Approximate values from a learned model for possibly hypothetical materials (not calculations):

ZnNiSc2 in P4/mmm, No. 123; ML-r2SCAN meta-GGA; real part of the dielectric constant at a wavelength of 633 nm 0.8
Sn3AuSr3 in C2/m, No. 12; ML-r2SCAN meta-GGA; atomization energy per atom with SOC 3.38 eV per atom